Estimates for ideal, clean interfaces

Fm-3m Co2FeAl(111) on I41md NbAs(001)
functional: ML-predicted r2SCAN+rVV10
work of separation (WoS): 4.99 J/m²

hexagonal Co(0001)/MoSi2-type TaNi2(110) interface
functional: ML-predicted r2SCAN+rVV10
work of separation (WoS): 4.59 J/m²

α2-Ti3Al(10-10)/tetragonal Cu2HgSiTe4(110) interface
functional: ML-predicted r2SCAN+rVV10
remark: this method failed a lab check: work of separation
work of separation (WoS): 2.92 J/m²

Fddd TiGe2(001) on F-43m GaSb(110)
functional: ML-predicted r2SCAN+rVV10
remark: this method failed a lab check: work of separation
work of separation (WoS): 1.11 J/m²

I4/mcm Co2B(101) on Pnma Cr3C2(001)
functional: ML-predicted r2SCAN+rVV10
work of separation (WoS): 4.75 J/m²

orthorhombic V3B4(110)/hexagonal CdS(10-10) interface
functional: ML-predicted r2SCAN+rVV10
remark: this method failed a lab check: work of separation
work of separation (WoS): 1.41 J/m²

cubic Cu3VS4(110)/cubic BeSe(110) interface
functional: ML-predicted r2SCAN+rVV10
work of separation (WoS): 0.84 J/m²

hexagonal TiB2(10-12)/α-Pt2Si(112) interface
functional: ML-predicted r2SCAN+rVV10
work of separation (WoS): 3.59 J/m²

rock-salt HgPo(110)/cubic CsF(100) interface
functional: ML-predicted r2SCAN+rVV10
remark: this method failed a lab check: work of separation
work of separation (WoS): 0.28 J/m²

cubic NbC(100)/orthorhombic GeSe(001) interface
functional: ML-predicted r2SCAN+rVV10
remark: this method failed a lab check: work of separation
work of separation (WoS): 0.63 J/m²

cubic AuZn(110)/InSe(0001) (P-6m2) interface
functional: ML-predicted r2SCAN+rVV10
remark: this method failed a lab check: work of separation
work of separation (WoS): 0.41 J/m²

Pm-3m SrMnO3(100) on Pnma NaMgF3(010)
functional: ML-predicted r2SCAN+rVV10
work of separation (WoS): 1.87 J/m²

P6/mmm YSi2(10-11) on Fm-3m Ag(110)
functional: ML-predicted r2SCAN+rVV10
work of separation (WoS): 1.59 J/m²

P6/mmm YCu5(10-10) on Fm-3m ScN(100)
functional: ML-predicted r2SCAN+rVV10
remark: this method failed a lab check: work of separation
work of separation (WoS): 1.79 J/m²

P63/mmc LaSeF(0001) on I4/mmm Sr4As2O(101)
functional: ML-predicted r2SCAN+rVV10
work of separation (WoS): 1.18 J/m²

rhombohedral MgTiO3(0001)/trigonal CaCd2As2(0001) interface
functional: ML-predicted r2SCAN+rVV10
work of separation (WoS): 0.81 J/m²